Estimated by a model fitted to DFT

Compound & Theory & Remark & Result \\
\hline
Pnma Sr3GeO(100) on Fm-3m SrCl2(110) & estimated r²SCAN+rVV10 & - & work of separation (WoS) 0.7 J m-2 \\
MoB₂(01−12)–RuAl(110) interface & estimated r²SCAN+rVV10 & this method has passed no lab check, and failed one on pairs that react & interfacial cleavage energy 3.9 J m-2 \\
orthorhombic RuB₂(110)/cubic LaS(100) & estimated r²SCAN+rVV10 & - & work of separation (WoS) 1.9 J m-2 \\
I4/mcm W2B(001) on R-3m LiPb(10-11) & estimated r²SCAN+rVV10 & - & work of separation (WoS) 2.6 J m-2 \\
tetragonal V₈N(110)/2H-AgAlO₂(10-10) & estimated r²SCAN+rVV10 & this method failed a lab check: work of separation & work of separation (WoS) 3.3 J m-2 \\
P-6m2 TaN(10-11) on P21/c Pb2O3(10-1) & estimated r²SCAN+rVV10 & this method failed a lab check: work of separation & work of separation (WoS) 5.3 J m-2 \\
P-6m2 WC(11-20) on Pnma TiSi(210) & estimated r²SCAN+rVV10 & - & work of separation (WoS) 4 J m-2 \\
Fm-3m NiO(100) on F-43m ScPdSb(110) & estimated r²SCAN+rVV10 & - & work of separation (WoS) 1.1 J m-2 \\
α-MoB(001)/tetragonal SnO₂(100) & estimated r²SCAN+rVV10 & this method failed a lab check: work of separation & work of separation (WoS) 2.5 J m-2 \\
orthorhombic AuSn₄(001)/orthorhombic ZrPtGe(001) & estimated r²SCAN+rVV10 & - & work of separation (WoS) 2.1 J m-2 \\
bcc Ta(111)/hexagonal K₃Bi(10-10) & estimated r²SCAN+rVV10 & this method failed a lab check: work of separation & work of separation (WoS) 1 J m-2 \\
monoclinic CuAl(10-1)/orthorhombic Sr₂Ge(001) & estimated r²SCAN+rVV10 & this method failed a lab check: work of separation & work of separation (WoS) 1.7 J m-2 \\
rhombohedral ZnPdF₆(0001)/rhombohedral NaNO₃(0001) & estimated r²SCAN+rVV10 & - & work of separation (WoS) 0.5 J m-2 \\
tetragonal Ta₃B₂(100)/tetragonal YSi₂(101) & estimated r²SCAN+rVV10 & - & work of separation (WoS) 4 J m-2 \\
cubic RuAl(100)/hexagonal PtSb(10-11) & estimated r²SCAN+rVV10 & - & work of separation (WoS) 4.2 J m-2 \\
hexagonal YGa₂(10-11)/hexagonal Pd₂Si(11-21) & estimated r²SCAN+rVV10 & - & work of separation (WoS) 2.5 J m-2 \\